Machine-learning estimates for known or invented materials

[ML-r²SCAN+rVV10] film of hexagonal close-packed Os(10-10) on tetragonal Ca4As2O(001): interface dipole = 2.78 eV
[ML-r²SCAN+U] Ba2CaLa5Ti4O17 [P1]: vibrational free energy (298 K) = 20 meV/atom
[ML-r²SCAN] Mg9Zn3Pd3Rh8Au [Cmc21]: states at Fermi level = 0.367 per eV per atom
[ML-r²SCAN, against HSE06's band edges] ordered Al0.25Ga0.75P [I-42m], H_{i} defect: defect's deepest level, from the nearer band edge = 1.02 eV
[ML-r²SCAN] LaYZn2As2O2 [P4mm]: r2SCAN gap without the coupling = 1.17 eV
[ML-r²SCAN] Sr3Ho2O6 [Pmm2]: birefringence = 0.035
[ML-r²SCAN+U and PBEsol+U] Ba18Mn3Tc2Ru4O36 [C2/m]: strongest infrared line's intensity = 5068 km/mol
[ML-r²SCAN+U] NiCr2Hf3(PO4)6 [P1]: distance to the next valence band of its spin = 0.792 eV